Task: estimate the ML-r2SCAN result for CsTi2(PO3F)2(PO4)F2 [P2/c].
Answer: high-frequency relative permittivity 2.83

Q: What does ML-HSE06 give for Ga4TiO8 [C2/m]?
A: The high-frequency relative permittivity is 3.86.

Q: What does ML-r2SCAN give for CsInS2 [R-3m]?
A: The high-frequency relative permittivity is 5.28.

Q: What does ML-r2SCAN give for DyAgSe2 [P212121]?
A: The high-frequency relative permittivity is 7.77.